{"compound": "Zn0.53Ge0.29Si0.18O1.47 glass", "method": "ML-r2SCAN+rVV10", "remark": "a learned potential made the glass", "formation energy [eV per atom]": -1.94}
{"compound": "PbHf0.25Sn0.75O3/SrZr0.25Sn0.75O3 heterojunction, pseudomorphic on LaScO3(001)", "method": "an ML model of a dielectric-dependent hybrid + SOC", "remark": "this method failed a lab check", "conduction-band offset (SrZr0.25Sn0.75O3 minus PbHf0.25Sn0.75O3) [eV]": 0.75}
{"compound": "cubic Na2O(111) covered by hexagonal NbSe2(0001)", "method": "ML-r2SCAN+rVV10 with HSE06 band edges", "remark": "this method failed a lab check", "n-type Schottky barrier [eV]": 2.73}
{"compound": "O7Ta2Ti", "space_group": "Pnna, no. 52", "system": "neutral vacancy on the oxygen sublattice, in the oxygen-rich limit", "method": "ML-r2SCAN meta-GGA", "E_f [eV]": 5.31}
{"compound": "amorphous Al67Si23Hf10 oxide", "method": "ML-r2SCAN+rVV10", "remark": "a learned potential made the glass", "material density [g/cc]": 3.71}
{"compound": "P63/m Nb3Se4(10-10) on P-3m1 ZrSe2(0001)", "method": "ML-r2SCAN+rVV10", "remark": "this method failed a lab check", "work of separation [J/m^2]": 0.80}
{"compound": "Cs3NpS3", "space_group": "P2_1/m, no. 11", "method": "ML-r2SCAN+rVV10", "me* [mₑ]": 0.59}
{"compound": "B2Fe2Tm", "space_group": "I4/mmm, no. 139", "method": "ML-r2SCAN meta-GGA", "intrinsic resistivity at 300 K [μΩ cm]": 21.2}
{"compound": "FeGa3Ni2Pd4V2", "space_group": "Imm2, no. 44", "method": "ML-r2SCAN meta-GGA", "bulk modulus B0 [GPa]": 168}
{"compound": "Ba2OPr2Rh", "space_group": "P2/m, no. 10", "method": "ML-r2SCAN+rVV10", "E_form [eV per atom]": -1.18}
{"compound": "cubic Pd3Sn(100)/cubic KZnF3(100)", "method": "ML-r2SCAN+rVV10", "remark": "this method failed a lab check", "work of separation [J/m^2]": 1.02}
{"compound": "MgSe0.1875Te0.8125/HgTe on CdTe(110)", "method": "ML-HSE06 + SOC", "remark": "this method failed a lab check", "valence-band offset (MgSe0.1875Te0.8125 minus HgTe) [eV]": -1.10}
{"compound": "(100) Cl5K3Zn surface", "space_group": "I4/mcm, no. 140", "system": "from the bulk band edges", "method": "ML-HSE06 hybrid DFT", "ionization potential [eV]": 6.73}
{"compound": "Pd13V2", "space_group": "P-1, no. 2", "method": "ML-r2SCAN meta-GGA", "ωp [eV]": 2.92}
{"compound": "LiO4SiTi", "space_group": "P4_122, no. 91", "method": "ML-HSE06 hybrid DFT", "predicted bandgap [eV]": 2.80}
{"compound": "As2BiIn5PbTe7Ti2", "space_group": "I-42d, no. 122", "method": "ML-r2SCAN meta-GGA", "me* [mₑ]": 0.78}
{"compound": "CGe3Zr5", "space_group": "P6_3/mcm, no. 193", "method": "ML-r2SCAN, quasi-harmonic to first order", "r2SCAN-calculated average linear thermal expansivity at room temperature [ppm/°C]": 8.0}
{"compound": "Si0.46Mg0.4Y0.14O1.53 glass", "method": "ML-r2SCAN meta-GGA", "remark": "a learned potential made the glass", "predicted Eg including tail states [eV]": 4.42}
{"compound": "(21-32) Al2Ni6V surface", "space_group": "P6/mmm, no. 191", "method": "ML-RPBE", "RPBE-calculated hydrogen adsorption energy ΔE_H* [eV]": -0.65}
{"compound": "bilayer Pd(OH)2", "method": "ML-r2SCAN+rVV10", "remark": "this method failed a lab check", "work of separation [J/m^2]": 0.729}
{"compound": "La2Pd2S5", "space_group": "Cmcm", "method": "ML-HSE06+D3", "predicted bandgap [eV]": 1.06}
{"compound": "BaBe2NbU", "space_group": "Pm, no. 6", "method": "ML-r2SCAN meta-GGA", "intrinsic resistivity at 300 K [μΩ cm]": 96}
{"compound": "90.7SiO₂-5.5La₂O₃-3.8Sc₂O₃ glass (mol%)", "method": "ML-HSE06 hybrid DFT", "remark": "a learned potential made the glass", "predicted Eg including tail states [eV]": 5.89}
{"compound": "AlFeMnO4", "space_group": "P1, no. 1", "system": "at a temperature of 300 K", "method": "ML-r2SCAN+U", "lattice thermal conductivity κl in the absence of isotopic disorder [W m-1 K-1]": 9.0}